Approximate values: calculated results with some random noise added.

Density functional theory with approximate HSE06 (VASP, unrelaxed, k points: 2) puts the energy change on segregation from the bulk for substitutional P on Si site 9 (6 Ti and 3 Si neighbors) in the film of the amorphous Ti0.50Si0.50/Si contact (sample 1) at about -1.1 eV.
The predicted energy change on segregation from the bulk for P for Ge in the film (site 3, with 4 Ti, 2 Ge and 1 Si as neighbours) at a contact of amorphous Ti0.50(Si,Ge)0.50 on Si0.5Ge0.5, sample 4, using approximate HSE06 (Ansatz, unrelaxed), is about -1.11 eV.
Modelling the Hf-C pair (Hf_{Al}–C_{N}) in wurtzite aluminum nitride with approximate hybrid DFT (HSE06), one finds that the binding energy E_b (positive means attraction) for C_{N}^{-} + Hf_{Al}^{0} ⇌ (C_{N}-Hf_{Al})^{-} is about -0.1 eV.
Here the binding energy E_b (positive means attraction) for Vac_{N}^{-} + H_{i}^{-} ⇌ (Vac_{N}-H_{i})^{2-} for the H-vacancy pair (H_{i}–Vac_{N}) in sinoite (disilicon dinitride oxide) (remark: v_N–H_i can rearrange into a lower defect; v_N can rearrange into a lower defect) is given by approximate PBE0 as 0.06 eV.
In approximate r2SCAN+rVV10 with HSE06 band edges, the E_v(PbI2) - E_v(BiTeBr) associated with the 2D heterostructure bismuth tellurobromide/lead iodide (remark: this method failed a lab check: barrier for holes) is 0.07 eV.
For thallium occupying Ge or Si lattice sites at the interface of Si0.5Ge0.5 on (111)-oriented silicon (1.95×10¹⁴ per cm²) (remark: the alloy is an ordered stand-in), the partition energy ΔE_part (Si0.5Ge0.5 − Si) at the approximate hybrid DFT (HSE06) level of theory is -0.25 eV.
For the energy change on segregation from the bulk of the Ga dopant occupying the Ge position surrounded by 7 Ti and 2 Si within amorphous Ti0.62(Si,Ge)0.38 in contact with Si0.5Ge0.5 (site 6 of sample 4), approximate HSE06 (VASP, unrelaxed) yields -0.45 eV.
For SiGe(110) with a titanium diantimonide overlayer (remark: this method failed its lab check), we find the approximate r2SCAN with HSE06 band edges p-type Schottky barrier to be about 0.80 eV.
Going by approximate PBE0, the binding energy E_b (positive means attraction) for Ge_{Y}^{-} + Hf_{Y}^{+} ⇌ (Ge_{Y}-Hf_{Y})^{0} for the Hf-Ge pair (Hf_{Y}–Ge_{Y}) in C-type yttrium oxide should be 0.64 eV.
Applied to the interface of In0.9375Ga0.0625P0.5625Sb0.4375 with In0.5Ga0.5P0.3125Sb0.6875, (001) orientation, at the in-plane lattice constant of GaSb, approximate HSE06 + SOC gives the E_c(In0.5Ga0.5P0.3125Sb0.6875) - E_c(In0.9375Ga0.0625P0.5625Sb0.4375) as about 0.07 eV.
The predicted E_mig for 3D diffusion for N diffusing interstitially in zinc-blende boron arsenide (+1 charge state), using approximate hybrid DFT (HSE06), is about 1.35 eV.
Within the approximate HSE06 + SOC approximation, the E_v(GaN) - E_v(In0.1875Al0.8125N) for GaN/In0.1875Al0.8125N on GaN(10−10) (remark: this method failed a lab check: barrier for holes) takes the value about 0.25 eV.
Q: What is the approximate PBE0 (-/0) defect level above the top of the valence band for Ge on Si's site next to a vacancy of N in β-Si3N4 (P63/m)? A: about 2.81 eV.
